Machine-learning estimates, not calculations

{"compound": "cubic ZrRh3 (111)/face-centered cubic Al (100) junction", "method": "estimated r2SCAN+rVV10", "work of separation [J/m²]": 4.42}
{"compound": "A15 W (111)/trigonal PtS2 (0001) junction", "method": "estimated r2SCAN+rVV10", "remark": "this method failed a lab check: work of separation", "work of separation [J/m²]": 2.83}